According to ML-HSE06 + spin-orbit coupling, AlP$_{0.4375}$As$_{0.5625}$/In$_{0.3125}$Al$_{0.6875}$As$_{0.875}$P$_{0.125}$, strained to GaAs (110) (remark: this method failed a lab check) has a ΔE$_{v}$ (AlAs$_{0.5625}$P$_{0.4375}$ relative to In$_{0.3125}$Al$_{0.6875}$As$_{0.875}$P$_{0.125}$) of -0.44 eV. According to ML-HSE06 + spin-orbit coupling, Cd$_{0.5625}$Zn$_{0.4375}$Se/GaP, strained to AlAs$_{0.625}$P$_{0.375}$ (001) (remark: this method failed a lab check) has a ΔE$_{v}$ (Zn$_{0.4375}$Cd$_{0.5625}$Se relative to GaP) of -0.30 eV. At the ML-HSE06 + spin-orbit coupling level, Mg$_{0.875}$Hg$_{0.125}$Te/Hg$_{0.125}$Zn$_{0.375}$Cd$_{0.5}$Te, strained to CdTe (001) (remark: this method failed a lab check) shows a ΔE$_{v}$ (Hg$_{0.125}$Mg$_{0.875}$Te relative to Hg$_{0.125}$Zn$_{0.375}$Cd$_{0.5}$Te) of -0.63 eV. According to ML-HSE06 + spin-orbit coupling, Al$_{0.375}$Ga$_{0.625}$As$_{0.75}$P$_{0.25}$/In$_{0.3125}$Ga$_{0.6875}$As$_{0.9375}$P$_{0.0625}$, strained to InP (001) (remark: this method failed a lab check) has a ΔE$_{v}$ (Al$_{0.375}$Ga$_{0.625}$As$_{0.75}$P$_{0.25}$ relative to In$_{0.3125}$Ga$_{0.6875}$As$_{0.9375}$P$_{0.0625}$) of -0.13 eV. According to ML-HSE06 + spin-orbit coupling, Cd$_{0.3125}$Mg$_{0.6875}$S$_{0.625}$Te$_{0.375}$/Zn$_{0.4375}$Hg$_{0.5625}$Se, strained to InP (001) (remark: this method failed a lab check) has a ΔE$_{v}$ (Cd$_{0.3125}$Mg$_{0.6875}$S$_{0.625}$Te$_{0.375}$ relative to Hg$_{0.5625}$Zn$_{0.4375}$Se) of -0.09 eV. According to ML-HSE06 + spin-orbit coupling, Ga$_{0.875}$In$_{0.125}$Sb/In$_{0.1875}$Al$_{0.4375}$Ga$_{0.375}$Sb, strained to InP (001) (remark: this method failed a lab check) has a ΔE$_{v}$ (In$_{0.125}$Ga$_{0.875}$Sb relative to In$_{0.1875}$Al$_{0.4375}$Ga$_{0.375}$Sb) of 0.18 eV. At the ML-HSE06 + spin-orbit coupling level, InAs/In$_{0.125}$Ga$_{0.875}$As$_{0.125}$Sb$_{0.875}$, strained to Zn$_{0.6875}$Cd$_{0.3125}$S (001) (remark: this method failed a lab check) shows a ΔE$_{v}$ (InAs relative to In$_{0.125}$Ga$_{0.875}$As$_{0.125}$Sb$_{0.875}$) of -0.75 eV. According to ML-HSE06 + spin-orbit coupling, In$_{0.4375}$Al$_{0.1875}$Ga$_{0.375}$As/Mg$_{0.9375}$Cd$_{0.0625}$Se, strained to GaP (001) (remark: this method failed a lab check) has a ΔE$_{v}$ (In$_{0.4375}$Al$_{0.1875}$Ga$_{0.375}$As relative to Cd$_{0.0625}$Mg$_{0.9375}$Se) of 1.72 eV.